- Er2O2Se (0001)/BeO (11-20) heterojunction: ML-r²SCAN+rVV10 with HSE06 band edges (remark: 4f levels left out) barrier height for holes going from Er2O2Se to BeO 2.83 eV
- BaO2H2 (001)/MgF2 (100) heterojunction, coincidence cell 2: ML-r²SCAN+rVV10 with HSE06 band edges barrier height for holes going from BaO2H2 to MgF2 4.02 eV
- LaP (100)/Ca2SnO4 (010) heterojunction: ML-r²SCAN+rVV10 with HSE06 band edges barrier height for holes going from LaP to Ca2SnO4 3.23 eV
- Pnma Mg2SiO4(101) on R-3m RbTmS2(10-11): ML-r²SCAN+rVV10 with HSE06 band edges (remark: 4f levels left out) barrier height for holes going from Mg2SiO4 to RbTmS2 -1.51 eV
- P42/mnm SnO2(100) on Pnma Sb2S3(100): ML-r²SCAN+rVV10 with HSE06 band edges barrier height for holes going from SnO2 to Sb2S3 -2.55 eV
- AlN (11-20)/PdS2 (001) heterojunction: ML-r²SCAN+rVV10 with HSE06 band edges barrier height for holes going from AlN to PdS2 -1.31 eV
- Pnma Ca2GeO4(101) on R3m GeTe(11-20): ML-r²SCAN+rVV10 with HSE06 band edges barrier height for holes going from Ca2GeO4 to GeTe -3.17 eV
- cubic CdS (110)/Cu2ZnGeTe4 (001) heterojunction: ML-r²SCAN+rVV10 with HSE06 band edges barrier height for holes going from CdS to Cu2ZnGeTe4 -1.42 eV
- P63/mmc BaAgSb(11-20) on C2/m Ga2O3(100): ML-r²SCAN+rVV10 with HSE06 band edges barrier height for holes going from BaAgSb to Ga2O3 4.11 eV
- Sr2NI (10-14)/SnO2 (100) heterojunction: ML-r²SCAN+rVV10 with HSE06 band edges barrier height for holes going from Sr2NI to SnO2 2.98 eV
- Sn2S3 (001)/NbRuSb (110) heterojunction: ML-r²SCAN+rVV10 with HSE06 band edges barrier height for holes going from Sn2S3 to NbRuSb -0.11 eV
- Pnma TaVO5(101) on P-31m CdAs2O6(10-10): ML-r²SCAN+rVV10 with HSE06 band edges barrier height for holes going from TaVO5 to CdAs2O6 0.89 eV